Machine-learning estimates, not calculations

surrogate r²SCAN+rVV10 gives a ThCl4(101)/SiO2(001) (P41212) junction a work of separation of 1.18 J/m^2.